Machine-learning estimates, not calculations

ML-estimated DFT-r2SCAN gives Sn_i diffusion in tetragonal ZrO2 (+4 charge state) a migration barrier of 2.61 eV.
estimated DFT-r2SCAN gives Sn_i diffusion in garnet Y3Al5O12 (neutral) a migration barrier of 0.73 eV.
ML-DFT-r2SCAN predicts that As_i diffusion in zinc-blende ZnS (-1 charge state) has a migration barrier of 0.81 eV.
estimated DFT-r2SCAN predicts that Sc_i diffusion in corundum Al2O3 (+1 charge state) has a migration barrier of 2.65 eV.